| formula | functional | density [g/cm³] |
|---|---|---|
| amorphous Au30Ga18Sb37Se15 | an ML model of a learned potential | 5.61 |
| gallium aluminum oxynitride glass (Ga₀.₆₁Al₀.₃₉O₁.₁₂₈N₀.₂₄₈) | an ML model of a learned potential | 3.85 |
| germanium oxynitride glass (GeO₁.₅₃N₀.₃₁₃) | an ML model of a learned potential | 3.54 |
| amorphous As91La9 oxynitride with 9% N | an ML model of a learned potential | 4.01 |
| N₀.₄₃As₀.₂₉Se₀.₂₈ glass | an ML model of a learned potential | 3.93 |
| amorphous Si75Y13Ti9Ta3 oxide | an ML model of a learned potential | 2.76 |
| amorphous Sb22Si16Te47As15 | an ML model of a learned potential | 5.10 |
| amorphous Te oxynitride with 12% N | an ML model of a learned potential | 4.73 |
| amorphous Ge26As14Sb3S57 | an ML model of a learned potential | 3.08 |
| amorphous As74Y26 oxynitride with 40% N | an ML model of a learned potential | 4.55 |
| S₀.₃₇Sb₀.₃₁Si₀.₁₈Te₀.₁₄ glass | an ML model of a learned potential | 3.76 |
| S₀.₆₂Si₀.₂₁Te₀.₁₃Sb₀.₀₄ glass | an ML model of a learned potential | 2.46 |
| Si₀.₅₆Ta₀.₂₇Mg₀.₁₇O₁.₉₆ glass | an ML model of a learned potential | 3.84 |
| amorphous Sb76Mg24 oxide | an ML model of a learned potential | 4.27 |
| Sc₀.₅₁Si₀.₄₉O₁.₇₅ glass | an ML model of a learned potential | 2.99 |
| S₀.₆₁Si₀.₂₉As₀.₁ glass | an ML model of a learned potential | 1.89 |
| S₀.₈₉Ga₀.₁₁ glass | an ML model of a learned potential | 2.24 |
| S₀.₅₈Si₀.₁₇Ge₀.₁₆Sb₀.₀₉ glass | an ML model of a learned potential | 2.58 |
| amorphous Ga17Si19S56Te8 | an ML model of a learned potential | 2.61 |
| Ti₀.₅La₀.₃₃Si₀.₁₇O₁.₈₄ glass | an ML model of a learned potential | 4.80 |
| Mg₀.₇₈Si₀.₂₂O₁.₂₂ glass | an ML model of a learned potential | 2.86 |
| magnesium silicon scandium oxynitride glass (Mg₀.₅₆Si₀.₃₃Sc₀.₁₁O₁.₁₁₃N₀.₁₈₁) | an ML model of a learned potential | 2.94 |
| scandium silicon oxynitride glass (Sc₀.₅₆Si₀.₄₄O₁.₅₇N₀.₁) | an ML model of a learned potential | 3.15 |
| amorphous As12Ga9Se47S32 | an ML model of a learned potential | 3.62 |
| Si₀.₅₈Al₀.₂₅Ta₀.₁₇O₁.₉₆ glass | an ML model of a learned potential | 3.14 |
| amorphous Si89La6Al5 oxynitride with 9% N | an ML model of a learned potential | 2.57 |
| amorphous La51Si38Al11 oxide | an ML model of a learned potential | 4.67 |
| Ge₀.₃₇Se₀.₃₃Ga₀.₂Te₀.₁ glass | an ML model of a learned potential | 4.85 |
| silicon lanthanum oxynitride glass (Si₀.₉₅La₀.₀₅O₁.₃₈₈N₀.₃₉₁) | an ML model of a learned potential | 2.67 |
| amorphous Ge27As10Te53Se10 | an ML model of a learned potential | 5.10 |
| amorphous Sb39Ge19Ga10Se32 | an ML model of a learned potential | 5.35 |
| Si₀.₈₉Sr₀.₀₈Sc₀.₀₃O₁.₉ glass | an ML model of a learned potential | 2.40 |